compound  symmetry  method  bulk modulus −V(∂P/∂V) [GPa]
tetragonal Ti4MnAl intermetallic  P4/mmm  ML-DFT (r2SCAN)  131
CsCrF5  Pmc21  ML-r2SCAN+U  21